# Estimates from a network trained on simulations for possibly hypothetical materials (not calculations)

ML-HSE06 run on amorphous As24Ge32Se37Te7 (remark: a learned potential made the glass) finished: estimated electronic band gap ignoring tail states = 1.72 eV
ML-r²SCAN run on tetragonal Bi2Pd3AgB4 [P-4m2, tetragonal] finished: modulus of rigidity = 32.4 GPa
ML-HSE06 run on spinel magnesium indium sulfide, sulfur-site chlorine (remark: further charges may be stable) finished: (+1/0) charge transition level above the VBM = 2.73 eV
ML-r²SCAN run on triclinic SrCaW2O8 [P1, triclinic] finished: ε∞ (r2SCAN) = 3.45
ML-r²SCAN+rVV10 with HSE06 band edges run on monolayer GaTe supported on MoSi2(110) (remark: this method failed a lab check) finished: ΦBn = 0.49 eV
ML-r²SCAN run on cubic SnBi4Se8 [F-43m, cubic] finished: ε∞ (r2SCAN) = 11.2
ML-r²SCAN+rVV10 with HSE06 band edges run on monoclinic Na3LaBi2Se6 [C2/m, monoclinic], selenium-site bromine, in the growth that favours it most (remark: further charges may be stable) finished: formation energy (EF = Eg/2) = 0.37 eV
ML-HSE06 run on KSbO2 [C2/c], (11-1) surface, from the bulk band edges finished: VBM depth below vacuum = 4.65 eV
ML-r²SCAN run on H-terminated diamond(111) covered by LaSe finished: interface energy E_int = -0.36 J m-2
ML-r²SCAN+U run on monoclinic BaCoSeO6 [Cc, monoclinic], (111) facet, from the bulk band edges finished: VBM depth below vacuum = 6.44 eV
ML-DD-RSH-CAM run on cubic bismuth titanate (Bi4Ti3O12) [I-43d, cubic], bismuth-site tellurium (remark: further charges may be stable) finished: (+1/0) charge transition level above the VBM = 3.97 eV
ML-r²SCAN run on trigonal CaMgPt2Co2 [P-3m1, trigonal] finished: bare plasma frequency ωpl = 4.25 eV